Rough figures, taken from calculations and perturbed at random.

The approximate r2SCAN+rVV10 data give the unrelaxed work of separation for 1L-PdSe2 on a TiTe2 electrode as 0.27 J/m².
With approximate DFT-r2SCAN, the migration barrier (in all three dimensions) for Vac_In-mediated Mg_In diffusion in zinc blende InP (4- charge state) (remark: The guest and the vacancy have formal charges of one sign, so they may repel, and be kept together only by the definition; In r2SCAN a form with the empty site further from the guest, or the host further rearranged, lies up to 0.2 eV below the lowest compact form) is about 1.55 eV.
The binding energy (positive if they attract) (between neutral defects) for B on Ga's site next to C on N's site in wurtzite GaN (P63mc), according to approximate DFT-HSE06, is 0.2 eV.
With exchange and correlation described by approximate DFT-r2SCAN, the shift of the band offsets (AlAs less GaAs) for Sc substituting for Al or Ga at the AlAs/GaAs(001) interface (sheet concentration of 0.78×10¹⁴ atoms/cm²) is about 0.0 eV.
The electron barrier from the lower sheet into the upper for monolayer BN stacked on monolayer MoS2, according to approximate r2SCAN+rVV10 with HSE06 band edges, is 3.12 eV.
The approximate r2SCAN with HSE06 band edges functional places the electron barrier for the interface between ErPt3 and CdZnTe2(110) (remark: this method failed its lab check; 4f levels left out) at about 0.9 eV.
This section concerns the interface of In0.5Al0.5P grown on (001) In0.5Ga0.5P, whose valence band offset (In0.5Al0.5P less In0.5Ga0.5P) in approximate DFT-r2SCAN is -0.4 eV.
Approximate DFT-HSE06 | interstitial Co (Co_i) diffusion in wurtzite BeO (neutral charge state, unpaired electrons: 1) | migration barrier (within the (0 0 1) plane) | 0.24 eV
For the top of the highest hop in which the guest moves for Vac_Zn-mediated Cu_Zn diffusion in zinc blende ZnS (2- charge state, unpaired electrons: 1), the approximate DFT-HSE06 value is 0.6 eV.
Within approximate DFT-r2SCAN, the segregation energy (from the interior of In0.5Al0.5As) for O substituting for As or P at the In0.5Al0.5As/InP(001) interface (sheet concentration of 1.43×10¹⁴ atoms/cm²) comes to 0.5 eV.
Within approximate r2SCAN+rVV10 with HSE06 band edges, the electron barrier from the lower sheet into the upper for LaOI on PtSe2 comes to 1.65 eV.
For interstitial Mg (Mg_i) diffusion in zinc blende ZnTe (2+ charge state), the migration barrier (in all three dimensions) expected from approximate DFT-HSE06 is about 0.5 eV.
